Crystal	Functional	Remark	Young's modulus [GPa]
amorphous Co66B19Ni15	ML-r²SCAN	a learned potential made the glass; the modulus is about 15% above a fully relaxed glass's	167
amorphous Si67K22Na11 oxide	ML-r²SCAN+rVV10	a learned potential made the glass	43